A fitted model's guesses for materials that may not exist.

1. rhombohedral SrLa2Zr (space group R-3m, No. 166): ML-r2SCAN avg. Im ε_inter for λ from 800 to 2500 nm 49.0
2. orthorhombic Sc18Tl2P6Pt3S12 (space group Pmmm, No. 47): ML-r2SCAN avg. Im ε_inter for λ from 800 to 2500 nm 16.9